# Approximate values from a learned model for materials that may not exist (not first-principles results)

Q: What does ML-r2SCAN+rVV10 give for BaCl₄Rb₂ (I4/mmm)?
A: The bulk modulus B is 19.3 GPa.

Task: estimate the ML-r2SCAN with HSE06 band edges result for the Al self-interstitial (Alᵢ) in AlLu₃O₆ (R3̄) (at the allowed chemical potentials that minimize its formation energy) (remark: further charges may be stable).
Answer: defect formation energy E^f for a mid-gap Fermi level 0.98 eV

Task: estimate the ML-r2SCAN+rVV10 result for CeCuSe₃Tl (Cmcm).
Answer: electron effective mass 29 m_0

Task: estimate the ML-r²SCAN result for Ge₆La₂Pd (Cmce).
Answer: bulk modulus B 88 GPa